Formula, Space group, Functional, Interband ε2 (5 eV)
SrTi5Ge6, C2/m, ML-DFT-r2SCAN, 12
Y6Sb3As2Pd, "C2/m, No. 12", ML-r2SCAN+rVV10, 9